At the ML-r2SCAN+rVV10 level, La(111)/sinoite-structured Si2N2O(010) (remark: this method failed a lab check) shows a work of separation of 2.8 J/m².
At the ML-r2SCAN+rVV10 level, Mo(110) on WO3(001) (monoclinic tungsten trioxide structure) (remark: this method failed a lab check) shows a work of separation of 1.9 J/m².
At the ML-r2SCAN+rVV10 level, Pb(001)/rutile-structured MgF2(110) (remark: this method failed a lab check) shows a work of separation of 0.3 J/m².
According to ML-r2SCAN+rVV10, Zn(0001)/ilmenite-structured MgTiO3(0001) (remark: this method failed a lab check) has a work of separation of 0.7 J/m².
According to ML-r2SCAN+rVV10, Pd(001)/MnP-structured IrSi(011) (remark: this method failed a lab check) has a work of separation of 3.9 J/m².
According to ML-r2SCAN+rVV10, Fe(110)/Al-terminated aluminium diboride-structured AlB2(0001) (remark: this method failed a lab check) has a work of separation of 4.0 J/m².
At the ML-r2SCAN+rVV10 level, Ir(111)/Sr-terminated orthorhombic perovskite-structured SrHfO3(101) (remark: this method failed a lab check) shows a work of separation of 1.0 J/m².
According to ML-r2SCAN+rVV10, Sn(100)/CuAl2-structured Ta2Si(101) (remark: this method failed a lab check) has a work of separation of 2.5 J/m².
At the ML-r2SCAN+rVV10 level, Pt(111)/MnP-structured NiSi(111) (remark: this method failed a lab check) shows a work of separation of 4.1 J/m².
At the ML-r2SCAN+rVV10 level, Pd(111)/N-terminated TaN(10−12) (tungsten carbide type) (remark: this method failed a lab check) shows a work of separation of 2.4 J/m².
At the ML-r2SCAN+rVV10 level, Cd(0001)/W-terminated tungsten carbide-structured WC(0001) (remark: this method failed a lab check) shows a work of separation of 2.5 J/m².
At the ML-r2SCAN+rVV10 level, Co(0001)/Ti-terminated Mn5Si3-structured Ti5Si3(0001) (remark: this method failed a lab check) shows a work of separation of 3.8 J/m².